Estimates, from a fitted model

Columns: ML-estimated enthalpy of formation [eV/atom]; ML-estimated volume per atom [Å^3]; ML-estimated polycrystalline shear modulus [gigapascals]
Ca$_2$Rh$_2$S$_5$ is -1.27 19.1 35.4
KClO$_2$F$_2$ is -1.07 17.0 6.5
Sr8N is -0.27 48 5.9
H$_8$NiSO$_8$ is -1.21 8.6 19.5
Mn5.99Fe0.01Ge5.4 is -0.16 13.8 63
AgH$_2$N is 0.08 11.3 10.4
LaB$_{12}$ (lanthanum dodecaboride) is -0.33 8.5 195
In$_6$PtO$_{11}$ is -1.70 12.1 68
Ti$_{0.6885}$Hf$_{0.0765}$B$_2$ is -0.88 8.6 226
Rb2CeF6 (rubidium cerium fluoride) is -3.60 17.8 13.8
NiFe$_{1.11}$Al$_{0.89}$O$_4$ is -2.15 10.0 76
Li$_{12}$Sb$_4$S$_{13}$ is -1.07 20 14.2
In2As8Se15 is -0.22 25 14.6
MoCrO$_6$ is -1.71 14.5 15.9
K$_2$NaBiCl$_6$ is -1.71 29 9.3
CdN is 0.41 14.4 42.7
Nd$_5$Nb$_2$Fe$_5$O$_{20}$ is -2.84 12.5 67
Mg9Li6As8 is -0.82 20 38.9
ScAg5 is -0.16 17.6 36.0
SeSiO$_4$ is -1.93 12.7 37.0
GdCl (gadolinium monochloride) is -1.88 27 19.1
TlCsSe$_2$ is -0.77 35 9.3
Cs$_{0.75}$K$_{0.25}$O$_{1.87}$ is -0.99 23 6.6
LiMg$_2$ is -0.06 22 15.5